| crystal | space group | case | functional | remark | result |
|---|---|---|---|---|---|
| NbTa2N4 | I4/mmm | (102) slab | ML-r2SCAN | - | surface energy 1.62 J/m² |
| solid solution of boron in titanium at a temperature of 550 K | - | - | ML-r2SCAN | - | free energy of segregation to grain boundaries -0.40 eV |
| CrMgO4 | P2/m | - | ML-r2SCAN | without LO-TO splitting | highest zone-center phonon frequency 1018 cm⁻¹ |
| SnLa8Ge3S4 | R-3m | - | ML-HSE06 | - | estimated band gap 0.00 eV |
| InSe | P63/mmc | Cl on Se's site, in the growth that favours it most | ML-r2SCAN+rVV10 with HSE06 band edges | further charges may be stable | formation energy with Fermi level in mid gap 0.62 eV |
| amorphous Co39Ti43B18 | - | - | ML-r2SCAN | a learned potential made the glass | formation energy -0.23 eV/atom |
| NbLuO3 | Pbca | - | ML-r2SCAN | - | formation energy -3.30 eV per atom |
| Bi3UO6Cl3 | P63/m | - | ML-r2SCAN | - | bulk modulus 50.6 GPa |
| In0.1875Ga0.8125As0.5625P0.4375/AlAs0.0625Sb0.9375 heterojunction on a (001) In0.25Ga0.75As substrate | - | - | ML-HSE06 + spin-orbit coupling | this method failed a lab check | hole barrier from the first layer into the second -0.63 eV |
| In2MgF6 | Cc | at 300 K | ML-r2SCAN+U | - | isotopically pure lattice thermal conductivity 1.73 W/(m K) |
| solid solution of strontium in ruthenium at a temperature of 650 K | - | - | ML-r2SCAN | - | free energy of segregation to grain boundaries -1.67 eV |
| Ni6Am12Sb7Te30 | I-4 | - | ML-HSE06 | - | estimated band gap 0.00 eV |
| In0.6875Ga0.3125As/In0.6875Al0.3125As0.4375P0.5625 heterojunction on a (001) InP substrate | - | - | ML-HSE06 + spin-orbit coupling | this method failed a lab check | electron barrier from the first layer into the second 0.62 eV |
| C2/m CuAl(10-1) on Im-3m Li(100) | - | - | ML-r2SCAN+rVV10 | this method failed a lab check | work of separation 1.93 J/m² |
| RhRuYGe2 | I-4m2 | - | ML-r2SCAN, quasi-harmonic to first order | - | mean linear thermal expansion at 300 K by r2SCAN 8.6 10⁻⁶/K |
| solid solution of technetium in tantalum at a temperature of 850 K | - | - | ML-r2SCAN | - | free energy of segregation to grain boundaries -0.18 eV |